{"formula": "rubidium titanium selenide (Rb2Ti2Se5)", "sg": "C2/c, #15", "case": "Mg dopant on a Rb site, optimal growth conditions for forming the defect", "xc": "ML-r2SCAN with HSE06 band edges", "remark": "further charges may be stable", "defect formation energy at mid-gap [eV]": 0.91}
{"formula": "BaGe7Sb10", "sg": "P1", "case": "Ge vacancy, in the growth that favours it most", "xc": "ML-r2SCAN with HSE06 band edges", "remark": "further charges may be stable", "defect formation energy at mid-gap [eV]": 0.91}
{"formula": "BiCu2SbS4", "sg": "Pm", "case": "F on S's site, in the growth that favours it most", "xc": "ML-r2SCAN+rVV10 with HSE06 band edges", "remark": "further charges may be stable", "defect formation energy at mid-gap [eV]": 0.84}
{"formula": "yttrium phosphide (YP5)", "sg": "P21/m, #11", "case": "Ge dopant on a P site, optimal growth conditions for forming the defect", "xc": "ML-r2SCAN with HSE06 band edges", "remark": "further charges may be stable", "defect formation energy at mid-gap [eV]": 1.07}
{"formula": "ScAl2Sb3", "sg": "Cc", "case": "Sb on Al's site, in the growth that favours it most", "xc": "ML-r2SCAN+rVV10 with HSE06 band edges", "remark": "further charges may be stable", "defect formation energy at mid-gap [eV]": 1.44}
{"formula": "strontium magnesium tungsten oxide (Sr2MgWO6)", "sg": "I4/m, #87", "case": "O monovacancy, optimal growth conditions for forming the defect", "xc": "ML-r2SCAN with HSE06 band edges", "remark": "further charges may be stable", "defect formation energy at mid-gap [eV]": -0.82}
{"formula": "Ag2S3Si", "sg": "Cmc21, #36", "case": "interstitial H atom", "xc": "an ML model of the study of a defect (r2SCAN+rVV10, against HSE06's band edges)", "remark": "further charges may be stable", "defect formation energy E_f (EF at midgap, most favorable chemical potentials) [eV]": 1.52}
{"formula": "indium selenide (InSe)", "sg": "P63/mmc, #194", "case": "interstitial H atom", "xc": "an ML model of the study of a defect (r2SCAN+rVV10, against HSE06's band edges)", "remark": "further charges may be stable", "defect formation energy E_f (EF at midgap, most favorable chemical potentials) [eV]": 1.68}
{"formula": "mercury cadmium sulfide (HgCd2S3)", "sg": "Cc, #9", "case": "Na dopant on a Hg site", "xc": "an ML model of the study of a defect (r2SCAN+rVV10, against HSE06's band edges)", "remark": "further charges may be stable", "defect formation energy E_f (EF at midgap, most favorable chemical potentials) [eV]": 0.68}
{"formula": "Gd2Tm4ReO12", "sg": "Pm", "case": "interstitial Ti", "xc": "an ML model of the study of a defect (r2SCAN, against HSE06's band edges)", "remark": "further charges may be stable", "defect formation energy E_f (EF at midgap, most favorable chemical potentials) [eV]": 2.59}
{"formula": "copper mercury scandium sulfide (Cu6Hg3Sc4S12)", "sg": "R3, #146", "case": "Sc monovacancy, optimal growth conditions for forming the defect", "xc": "ML-r2SCAN with HSE06 band edges", "remark": "further charges may be stable", "defect formation energy at mid-gap [eV]": 1.07}
{"formula": "ZnAlPSe", "sg": "R3m", "case": "Fe on Zn's site, in the growth that favours it most", "xc": "ML-r2SCAN with HSE06 band edges", "remark": "further charges may be stable", "defect formation energy at mid-gap [eV]": 0.91}
{"formula": "Ga2TeS2", "sg": "I41md", "case": "Fe on Ga's site, in the growth that favours it most", "xc": "ML-r2SCAN+rVV10 with HSE06 band edges", "remark": "further charges may be stable", "defect formation energy at mid-gap [eV]": 0.54}
{"formula": "iron arsenide (FeAs2)", "sg": "Pnnm, #58", "case": "S dopant on an As site, optimal growth conditions for forming the defect", "xc": "ML-r2SCAN with HSE06 band edges", "remark": "further charges may be stable", "defect formation energy at mid-gap [eV]": 0.27}
{"formula": "Cs2F4MoO2", "sg": "Cmc21, #36", "case": "S dopant on a F site, optimal growth conditions for forming the defect", "xc": "ML-r2SCAN with HSE06 band edges", "remark": "further charges may be stable", "defect formation energy at mid-gap [eV]": 1.89}
{"formula": "PRhSe", "sg": "P21/c, #14", "case": "O dopant on a P site, optimal growth conditions for forming the defect", "xc": "ML-r2SCAN+rVV10 with HSE06 band edges", "remark": "further charges may be stable", "defect formation energy at mid-gap [eV]": 2.23}
{"formula": "zinc beryllium telluride (Zn3BeTe4)", "sg": "P-43m, #215", "case": "Lu dopant on a Zn site, optimal growth conditions for forming the defect", "xc": "ML-r2SCAN+rVV10 with HSE06 band edges", "remark": "further charges may be stable", "defect formation energy at mid-gap [eV]": 2.08}
{"formula": "BeCN2", "sg": "Pna21, #33", "case": "Sb dopant on a N site, optimal growth conditions for forming the defect", "xc": "ML-r2SCAN with HSE06 band edges", "remark": "further charges may be stable", "defect formation energy at mid-gap [eV]": 7.76}
{"formula": "Sn2Te9", "sg": "Pbcm", "case": "interstitial H, in the growth that favours it most", "xc": "ML-r2SCAN+rVV10 with HSE06 band edges", "remark": "further charges may be stable", "defect formation energy at mid-gap [eV]": 1.27}
{"formula": "Y3BiO6", "sg": "R-3", "case": "Rh on Y's site", "xc": "an ML model of the study of a defect (r2SCAN, against HSE06's band edges)", "remark": "further charges may be stable", "defect formation energy E_f (EF at midgap, most favorable chemical potentials) [eV]": 0.84}
{"formula": "aluminum titanium oxide (Al2TiO5)", "sg": "Pnma, #62", "case": "Be dopant on an Al site", "xc": "an ML model of the study of a defect (r2SCAN, against HSE06's band edges, with one trapped carrier's self-interaction removed)", "remark": "further charges may be stable", "defect formation energy E_f (EF at midgap, most favorable chemical potentials) [eV]": 1.23}
{"formula": "orthorhombic perovskite GaGdO3", "case": "Gd-on-Ga antisite, optimal growth conditions for forming the defect", "xc": "ML-r2SCAN with HSE06 band edges", "remark": "further charges may be stable", "defect formation energy at mid-gap [eV]": 1.78}
{"formula": "As4BeCaSi2", "sg": "I-4, #82", "case": "interstitial S atom", "xc": "an ML model of the study of a defect (r2SCAN+rVV10, against HSE06's band edges)", "remark": "further charges may be stable", "defect formation energy E_f (EF at midgap, most favorable chemical potentials) [eV]": 1.89}
{"formula": "zinc cadmium mercury sulfide (ZnCdHg6S8)", "sg": "P-1, #2", "case": "Zn monovacancy, optimal growth conditions for forming the defect", "xc": "ML-r2SCAN with HSE06 band edges", "remark": "further charges may be stable", "defect formation energy at mid-gap [eV]": 1.33}